Predictions of a model fitted to DFT for real and hypothetical materials (not first-principles results).

When Tl₂TcBr₅Cl in I4mm, tetragonal is calculated with ML-r²SCAN+rVV10, the hole effective mass is 1.74 m₀. When Na₂Mn₃Br₈ in R3̄m, rhombohedral is calculated with ML-r²SCAN+U+rVV10, the electron effective mass is 2.14 m₀. When a substitutional W impurity at the Nb site in Nb₂O₅ in C2/c, monoclinic is calculated with ML-HSE06 (remark: further charges may be stable), the (+/0) level relative to the valence band maximum is 3.55 eV. We ran ML-r2SCAN on SrMg₂AsN in P4/mmm, tetragonal and found that its electron effective mass is 0.192 m₀.